Rough figures, taken from calculations and perturbed at random.

Based on approximate r²SCAN, the activation barrier for 3D migration (upper bound) for vacancy-assisted diffusion of substitutional Ta on Ti sites in rutile O2Ti (q = -3) is estimated at 3.27 eV.
Based on approximate r²SCAN, the most negative segregation energy for Be solute in Mo at 900 K is estimated at about -1.6 eV.
This section concerns rhombohedral LaAlO3(11-20) with a cubic GaSb(110) overlayer, whose conduction band offset ΔE_c (positive if lower in LaAlO3) in approximate r2SCAN+rVV10 with HSE06 band edges is -0.51 eV.
The value we adopt for the approximate r2SCAN+rVV10 with HSE06 band edges φ_Bp of Pnma SrRuO3(101) on F-43m BN(100) (remark: this method failed a lab check: a barrier's change between two metals on one substrate) is 1.50 eV.
Checked the approximate PBE0 E(3-/4-) - E_VBM for the Li-vacancy pair (Li(Zn)–V(In)) in GaInO4Zn (No. 10, modeled as an ordered alloy) (remark: Li_Zn–v_In(-4) may not be converged; Li_Zn–v_In can rearrange into a lower defect) and got 2.71 eV.
At the approximate r2SCAN+rVV10 with HSE06 band edges level, the conduction band offset ΔE_c (positive if lower in CsF) for cubic CsF(100) with a monoclinic BiSe2(100) overlayer is about -2.73 eV.
Q: What is the approximate r²SCAN most negative segregation energy for Tl solute in W at 900 K? A: -2.3 eV.
We report the approximate r²SCAN E_bind of the vacancy-impurity complex (attractive if > 0) for vacancy-assisted diffusion of substitutional Co on Ni sites in fcc Ni as about -0.07 eV.
In the case of H migration by the interstitial mechanism in SiO2 (P3221, α-quartz, charge -1), the ΔE_m ([0 0 1] direction) from approximate HSE is about 0.03 eV.
Property: separation work; system: a film of orthorhombic Pt2Ge3(001) on rock-salt CdO(100) (remark: this method failed a lab check: work of separation); approximate r2SCAN+rVV10 value: about 1.9 J/m^2.
What does approximate HSE give for the E_CBM - E(4+/2+) of the O-O pair (O(i)–O(i)) in ordered Hf0.5Zr0.5O2 (No. 7, modeled as an ordered alloy) (remark: the host may rearrange around O_i–O_i(+4); O_i–O_i(+4) may not be converged)? about 5.17 eV.
The short answer is that the approximate r²SCAN energy at the In site in the seventh atomic layer of InP relative to the main interface site for substitutional Sn on the Al or In site at the In0.5Al0.5As/InP(001) heterointerface (areal density 1.43 × 10¹⁴ cm⁻²) is about 0.08 eV.
For reference, the approximate r²SCAN highest transition state energy for dopant hopping for vacancy-assisted diffusion of substitutional Si on Ga sites in wurtzite GaN (q = -2) is about 3.29 eV.
When the N-Ti pair (N(O)–Ti(Hf)) in ferroelectric orthorhombic HfO2 is treated with approximate HSE, the metastable E(3+/2+) - E_VBM is 2.39 eV.
